Q: What does ML-r2SCAN meta-GGA give for the neodymium cobalt silicide NdCo2Si2 [I4/mmm, No. 139]?
A: The CIELAB lightness L* is 70.

Task: estimate the ML-r2SCAN with HSE06 band edges result for a chromium-for-gallium substitution (Cr<sub>Ga</sub>) in CaGa<sub>2</sub>Se<sub>4</sub> (calcium selenogallate) [Fddd, orthorhombic] (in the growth limit that most favours this defect) (remark: further charges may be stable).
Answer: formation energy E<sub>f</sub> of the defect with charge +2 for a Fermi level at the top of the valence band 0.5 eV

Task: estimate the ML-r2SCAN with HSE06 band edges result for a missing aluminum atom (v<sub>Al</sub>) in AgZn<sub>6</sub>AlTe<sub>2</sub>S<sub>6</sub> [Pmn2<sub>1</sub>, orthorhombic] (remark: further charges may be stable).
Answer: E<sub>c</sub> − ε(0/-) 1.7 eV

Q: What does ML-r2SCAN meta-GGA give for NiMg2Te2 [P31m]?
A: The phonon contribution to the Helmholtz free energy (T = 200 K) is 1 meV/atom.

Task: estimate the ML-r2SCAN + spin-orbit coupling result for LaAlTeO6 [P312].
Answer: r2SCAN band gap with spin-orbit coupling 4.4 eV

Q: What does ML-r2SCAN+rVV10 with HSE06 band edges give for a missing aluminum atom (v<sub>Al</sub>) in Ba<sub>3</sub>Al<sub>5</sub>BiAs<sub>6</sub> [Imm2, orthorhombic] (in the growth limit that most favours this defect) (remark: further charges may be stable)?
A: The formation energy E<sub>f</sub> of the defect with charge -1 for a Fermi level at the top of the valence band is 2.4 eV.

Q: What does ML-r2SCAN+rVV10 give for W–Y–O glass (17.2 at.% W, 12.5 at.% Y and 70.3 at.% O) (remark: a learned potential made the glass)?
A: The mean bond distance is 2.07 angstrom.

Task: estimate the ML-r2SCAN shifted to the HSE06 gap result for AcAg(SO4)2 [P-1].
Answer: 589 nm absorption coefficient due to k-conserving transitions 0 per μm

Q: What does ML-r2SCAN meta-GGA give for UAuSn [P6<sub>3</sub>/mmc, hexagonal]?
A: The speed of longitudinal sound waves is 3.3 km/s.

Task: estimate the ML-r2SCAN meta-GGA result for Sc<sub>3</sub>Au<sub>2</sub>La<sub>9</sub> [Immm, orthorhombic].
Answer: resistivity–mean free path product along the worst axis 35 ×10⁻¹⁶ Ω m²

Q: What does ML-r2SCAN+rVV10 give for Mn<sub>7</sub>H<sub>10</sub>N<sub>2</sub>O [Pca2<sub>1</sub>, orthorhombic]?
A: The electron mass parallel to the c-axis is 3 m_e.

Task: estimate the ML-r2SCAN+U result for BaTe<sub>2</sub>HfSi<sub>6</sub> [P222<sub>1</sub>, orthorhombic].
Answer: hole eff. mass (c direction) 1.3 m_e

Q: What does ML-r2SCAN meta-GGA give for Ca<sub>2</sub>NaTeO<sub>6</sub> [Fm-3m, cubic]?
A: The imaginary part of the dielectric constant due to interband transitions at 3 eV is 0.18.

Task: estimate the ML-r2SCAN+rVV10 result for Si<sub>2</sub>H<sub>9</sub>GaN<sub>2</sub> [Cc, monoclinic].
Answer: predicted bandgap volume deformation potential α<sub>V</sub> 0.4 eV

Task: estimate the ML-r2SCAN+rVV10 shifted to the HSE06 gap result for C<sub>16</sub>H<sub>17</sub>ClO<sub>5</sub>Ba [P-1, triclinic].
Answer: E<sub>onset</sub> (direct absorption, α = 1/μm) 5.1 eV

Task: estimate the ML-r2SCAN meta-GGA result for Cl<sub>3</sub>SrNi [Pm-3m, cubic].
Answer: imaginary part of the dielectric constant due to interband transitions at 1.25 eV 0.6